Crystal  Method  Gibbs energy of GB segregation [eV]
Cu(Mn) alloy at 450 K  ML-r²SCAN  -0.24
Cu(Se) alloy at 450 K  ML-r²SCAN  -0.85
Cu(In) alloy at 650 K  ML-r²SCAN  -0.55
Ga in Ag at 500 K  ML-r²SCAN  -0.19
Rh(Zn) alloy at 500 K  ML-r²SCAN  -0.24
B in Rh at 850 K  ML-r²SCAN  -1.13
Au in Al at 800 K  ML-r²SCAN  -0.43
Cu(Re) alloy at 500 K  ML-r²SCAN  -0.26
Ru impurity in HCP Co at T = 550 K  ML-r²SCAN  -0.20
Co(K) alloy at 550 K  ML-r²SCAN  -1.88
Cu(Te) alloy at 700 K  ML-r²SCAN  -0.93
Co(Li) alloy at 800 K  ML-r²SCAN  -0.23